Ti3Ir/4H-SiC (000-1) was studied in ML-DFT (r2SCAN), where its interfacial energy γ equals 0.85 J m-2.
Within ML-r2SCAN+rVV10, the (110) surface of Hg3ZnTe4 (I-42m) is found to have a surface formation energy of 0.29 J m-2.
Within ML-DFT (r2SCAN), the (110) facet of Y2O2(SiO3) (#63) is found to have a surface formation energy of 0.98 J m-2.
Within ML-hybrid DFT (HSE06), the point defect N(Se) in WSe2 (#194) (remark: further charges may be stable) is found to have an E(+1/0) - E_VBM of 0.01 eV.
the junction between AlxGa1−xAs (x = 0.4375) and ZnS0.1875Se0.75Te0.0625, pseudomorphic on GaAs0.5P0.5(110) was studied in ML-HSE06 + SOC (remark: this method failed a lab check), where its conduction band offset of ZnS0.1875Se0.75Te0.0625 with respect to Al0.4375Ga0.5625As equals -0.17 eV.
Within ML-DFT (r2SCAN), MgGa2TiO6 (#7) is found to have an electron band mass of 3.0 m_e.
Within ML-hybrid DFT (HSE06), the point defect H(i) in ZnAlGaO4 (#63) (remark: further charges may be stable) is found to have an E(+1/0) - E_VBM of 3.99 eV.
The point defect Pd(Al) in Na3Ca3AlP4 (#186) was studied in an ML model of the study of a defect (r2SCAN, against HSE06's band edges) (remark: further charges may be stable), where its mid-gap defect formation energy in the most favourable chemical-potential limit equals 1.65 eV.
Sc16SnTe17S8 (#143) was studied in ML-hybrid DFT (HSE06), where its predicted bandgap energy equals 0.91 eV.
Within ML-DFT (r2SCAN), Li3SbS4 (#121) is found to have an effective mass of a hole (m*h) of 1.69 m_e.
Within ML-r2SCAN on a learned potential's paths, barium vacancy diffusion in Ba2Ca2Sb2Te7 (#14) (ion charge: 1, path: the easiest) is found to have a migration energy ΔEm of 1.30 eV.
Within ML-DFT (r2SCAN), HfN (P21/m) is found to have an orientation-averaged linear expansion coefficient α(300 K) of 5.9 ppm/°C.
The point defect Gd(Hg) in ordered Hg0.5Cd0.5O (#166) was studied in ML-hybrid DFT (HSE06) (remark: further charges may be stable; 4f levels left out), where its E(+1/0) - E_VBM equals 1.65 eV.
Li2HfO3 (Fddd) was studied in ML-DFT (r2SCAN), where its bulk modulus B0 equals 110 GPa.
Within ML-DFT (r2SCAN), Ba4Ga3CuAg (P1) is found to have a Drude plasma energy ħΩ_p of 1.84 eV.
Within ML-DD-RSH-CAM, the point defect Al(Fr) in Fr2CaH4 (#139) (remark: further charges may be stable) is found to have an E(0/-1) - E_VBM of 4.57 eV.